Machine-learning estimates, not calculations

orthorhombic PtO2(010)/cubic ZrO2(110) was studied in surrogate r²SCAN+rVV10, where its W_sep equals 1.04 J/m2.